Estimates, from a fitted model

For each compound: ML-estimated compression modulus [GPa]; ML-estimated highest phonon frequency [cm⁻¹]; ML-estimated enthalpy of formation [eV per atom]; ML-estimated volume per atom [Å³]; ML-estimated thermal conductivity [W/(cm K)]
Ni0.05Si0.95 | 96 470 -0.02 17.97 0.29
NaYSi2O6 | 89 1100 -3.29 12.61 0.037
Li1.25Na0.75AgSb | 36.5 310 -0.46 20.8 0.012
Ta0.95Zr0.05C0.99 | 340 630 -0.75 11.10 0.44
CaY2Se4 | 58 230 -2.17 27.0 0.020
CaCeO3 | 120 590 -3.56 14.64 0.045
HfAl0.99Zn2.01 | 110 290 -0.40 16.37 0.51
Li2LaScTe2O8 | 57 770 -2.42 14.27 0.012
As1.97P0.03Te3 | 33.7 210 -0.05 28.2 0.010
Ta0.4W0.6B | 332 680 -0.59 10.56 0.42
NbFe1.392Te2.76Se0.24 | 39.1 280 -0.37 23.1 0.018
MnAsIr | 144 280 -0.36 15.18 0.050
Dy2Ti2Ni3O10 | 174 760 -2.76 10.97 0.030
Mn2.43Fe0.47Ca0.12Al1.9206B0.0594Si3O12 (Ia-3d) | 177 1000 -2.92 9.82 0.044
Yb0.1Lu1.9O3 | 158 640 -3.92 14.08 0.077
Pr2Ti2Se7 | 66 280 -1.64 23.4 0.0064
Hf4Sn3 | 117 230 -0.54 21.6 0.08
SiOCl | 12.5 1100 -2.05 22.0 0.046
Mn0.0105Fe1.0395Te (P4/nmm) | 29.6 250 -0.12 22.2 0.037
Ru2N (P4/nmm) | 297 600 0.14 11.25 0.25
Rb2Be2Cd2FeCl12 | 18.3 490 -1.65 25.8 0.008
CsAgO2 (C2/m) | 27.5 650 -0.81 22.8 0.023
NiH2SeO5 | 54 2300 -1.04 10.27 0.031
Nb0.2Mo0.8B2 | 279 890 -0.47 8.70 0.47
Hf2Sc2O7 | 188 820 -3.83 11.90 0.022
NI2O | 10.0 1100 0.17 29.3 0.014
Rb3CuBr5 (Pnma) | 13.8 220 -1.51 34.9 0.0075
NiPtO2 | 221 680 -0.89 10.62 0.74
KTmCr2S5 | 63 380 -1.43 20.3 0.015
BaYbGe4N7 (P63mc) | 147 910 -0.70 13.21 0.077
GdRuBi3 | 66 190 -0.39 26.1 0.048
BaNa3Ti10B3O27 | 133 1200 -3.09 11.50 0.019